compound	symmetry	case	functional	remark	result
(110)-oriented monoclinic calcium triphosphide surface	C2/m	from the bulk band edges	ML-HSE06	-	ionisation energy 4.05 eV
vanadium diantimonide/diamond(111) metal-semiconductor junction	-	-	ML-r²SCAN with HSE06 band edges	this method failed a lab check	n-type SBH 3.94 eV
orthorhombic perovskite potassium niobate (010)/hexagonal molybdenum diselenide (0001) stack, fit 2	-	-	ML-r²SCAN+rVV10	this method failed a lab check	work of separation per unit area 0.27 J m-2
tetragonal La₂₄Ge₂₅Sb₅Pd₁₆	I4̄	-	ML-r²SCAN	-	elastic shear modulus 36.9 GPa